Machine-learning estimates, not calculations

ScB12(100)/LiCl(100) stack / ML-r²SCAN+rVV10 (remark: this method failed a lab check: work of separation) / work of separation: 0.52 J/m^2
P213 CoSi(111) on P63/mmc Nb2AlC(0001) / ML-r²SCAN+rVV10 / work of separation: 5.15 J/m^2
KLaO2(10-14)/ScPdSb(110) stack / ML-r²SCAN+rVV10 / work of separation: 1.03 J/m^2
TiIr3(110)/V(110) stack / ML-r²SCAN+rVV10 / work of separation: 6.13 J/m^2
Sc2C(0001)/MgWO4(110) stack / ML-r²SCAN+rVV10 (remark: this method failed a lab check: work of separation) / work of separation: 2.75 J/m^2
ScRh3(100)/YPt2(110) stack / ML-r²SCAN+rVV10 / work of separation: 3.51 J/m^2
Ca(111)/CrB-type VB(111) interface / ML-r²SCAN+rVV10 (remark: this method has passed no lab check, and failed one on pairs that react) / work of separation: 2.43 J/m^2
TaSe3(10-2)/Sr3SiO(100) stack / ML-r²SCAN+rVV10 (remark: this method failed a lab check: work of separation) / work of separation: 1.34 J/m^2
V(110)/YB-terminated aluminium diboride-type YB2(11−21) interface / ML-r²SCAN+rVV10 (remark: this method has passed no lab check, and failed one on pairs that react) / work of separation: 4.31 J/m^2
BaNb4O6(001)/RbCaF3(100) stack / ML-r²SCAN+rVV10 (remark: this method failed a lab check: work of separation) / work of separation: 0.88 J/m^2
Sr(0001)/tetragonal MoO2(101) stack / ML-r²SCAN+rVV10 / work of separation: 2.66 J/m^2
R-3m PdCoO2(0001) on Fm-3m HfC(100) / ML-r²SCAN+rVV10 / work of separation: 3.99 J/m^2
Pm-3m BaMoO3(110) on P63/mmc MoS2(0001) / ML-r²SCAN+rVV10 (remark: this method failed a lab check: work of separation) / work of separation: 0.5 J/m^2
YGa2(10-11)/Pd(100) stack / ML-r²SCAN+rVV10 / work of separation: 4 J/m^2
I4/mmm TiGa3(001) on P-31m BaSb2O6(10-12) / ML-r²SCAN+rVV10 (remark: this method failed a lab check: work of separation) / work of separation: 2.18 J/m^2
Cs2S3(010)/NaTmS2(10-14) stack / ML-r²SCAN+rVV10 / work of separation: 0.4 J/m^2